InF3(10-14) (R-3c) covered by CaS(100) (Fm-3m) was studied in ML-r2SCAN+rVV10 with HSE06 band edges, where its valence offset (film less substrate) equals 4.24 eV.
Within ML-r2SCAN+rVV10 with HSE06 band edges, SrZn2As2(10-11) (P-3m1) covered by AlInN2(110) (Pmc2_1) [wurtzite (10-10)] is found to have a valence offset (film less substrate) of -1.97 eV.
Within ML-r2SCAN+rVV10 with HSE06 band edges, BP(100) (F-43m) covered by AgCu2PS4(110) (Pmn2_1) is found to have a valence offset (film less substrate) of -0.38 eV.
Sr3GeO(010) (Pnma) covered by ZnO(11-20) (P6_3mc) was studied in ML-r2SCAN+rVV10 with HSE06 band edges, where its valence offset (film less substrate) equals -2.81 eV.
Within ML-r2SCAN+rVV10 with HSE06 band edges, Mg2Ge(111) (Fm-3m) covered by Sr2NI(0001) (R-3m) is found to have a valence offset (film less substrate) of -2.42 eV.
Within ML-r2SCAN+rVV10 with HSE06 band edges, P42/mnm SnO2(110) on F-43m InAs(110) is found to have a valence offset (film less substrate) of -2.71 eV.
AlInP2(100) (P-4m2) [zincblende (110)] covered by SnF3(100) (Fm-3m) was studied in ML-r2SCAN+rVV10 with HSE06 band edges, where its valence offset (film less substrate) equals -2.18 eV.
FeInN2(100) (Pmc2_1) [wurtzite (11-20)] covered by HfS2(0001) (P-3m1) was studied in ML-r2SCAN+rVV10 with HSE06 band edges, where its valence offset (film less substrate) equals -0.88 eV.
R-3m CuRhO2(01-12) on R3c BaB2O4(11-20) was studied in ML-r2SCAN+rVV10 with HSE06 band edges, where its valence offset (film less substrate) equals 2.31 eV.
Within ML-r2SCAN+rVV10 with HSE06 band edges, CdTe(111)B (F-43m) covered by InN(0001)A (P6_3mc) is found to have a valence offset (film less substrate) of -0.52 eV.
Within ML-r2SCAN+rVV10 with HSE06 band edges, ZrO2(100) (P4_2/nmc) covered by Na3Sb(0001) (P6_3/mmc) is found to have a valence offset (film less substrate) of 3.54 eV.
Si(111) (Fd-3m) covered by Sm2O2S(0001) (P-3m1) was studied in ML-r2SCAN+rVV10 with HSE06 band edges (remark: 4f levels left out), where its valence offset (film less substrate) equals -2.44 eV.
Fd-3m C(111) on Pc Ag2ZnSiS4(010) was studied in ML-r2SCAN+rVV10 with HSE06 band edges, where its valence offset (film less substrate) equals -0.15 eV.
F-43m AlSb(110) on P2/c ScTaO4(110) was studied in ML-r2SCAN+rVV10 with HSE06 band edges, where its valence offset (film less substrate) equals 4.19 eV.
Within ML-r2SCAN+rVV10 with HSE06 band edges, BaWO4(112) (I4_1/a) covered by K2PtS2(011) (Immm) is found to have a valence offset (film less substrate) of 3.78 eV.
Fm-3m KH(100) on Fm-3m SrO(100) was studied in ML-r2SCAN+rVV10 with HSE06 band edges, where its valence offset (film less substrate) equals 0.10 eV.